At the ML-r²SCAN level, amorphous SiO₂/HfO₂ with a mixed-oxide dipole layer (75% Pm, 25% Ba) (remark: a learned potential made the glass; this method failed a lab check; the HfO2 is largely crystalline) shows a threshold shift of -0.825 V.

According to ML-r²SCAN, Si₀.₆₄Y₀.₂₂Al₀.₁₄O₁.₁₇₁N₀.₄₃₃ glass (remark: a learned potential made the glass) has an estimated gap with tail states of 3.69 eV.